Estimated by a model fitted to DFT

Within estimated HSE06, a single Nb atom replacing Zr paired with a single Cu interstitial at nearest-neighbour distance in monoclinic ZrO2 is found to have a binding energy in the neutral charge state of 0.94 eV.
A complex of S replacing an O atom and a C interstitial in bixbyite In2O3 was studied in estimated HSE06, where its binding energy (positive if they attract) (Fermi level at the host's own trapped hole's level) equals -4.42 eV.
Within estimated HSE06, a Be_Si substitution paired with the silicon vacancy in beta-Si3N4 in P63/m is found to have a neutral-state association energy of 1.79 eV.
A complex of interstitial Na and a vacancy left by a missing O atom at nearest-neighbour separation in rutile GeO2 was studied in estimated HSE06, where its fixed-charge binding energy (q = +3) equals -0.53 eV.
La replacing a Si atom beside B at a Si site in sinoite (Si2N2O) was studied in ML-predicted HSE06, where its binding energy (positive if they attract) (B_Si(0) + La_Si(0) → B_Si–La_Si(0)) equals 1.63 eV.
Within ML-HSE06, one W atom in place of a host Zr atom immediately neighbouring the O monovacancy in HfZrO4 in Pc (an ordered alloy) is found to have a binding energy of the +4 complex of -0.09 eV.
Within surrogate HSE06, an Y_Cu substitution paired with a vacant Cu site in cuprite Cu2O is found to have a charge-neutral pair binding energy of 2.24 eV.
The F interstitial next to substitutional Al on the Si site in 3C-SiC in F-43m was studied in ML-HSE06, where its binding energy (positive if they attract) (Al_Si(-1) + F_i(-1) → Al_Si–F_i(-2)) equals -0.29 eV.